| Crystal | Symmetry | Method | Resistivity times mean free path [×10⁻¹⁶ Ω m²] |
|---|---|---|---|
| hexagonal Pt2RhTe2 | P6_3/mmc | ML-r²SCAN+rVV10 | 15 |